| Compound | Space group | Method | Predicted band gap [eV] |
|---|---|---|---|
| GaCuZrAs | F-43m | ML-r2SCAN meta-GGA | 0.00 |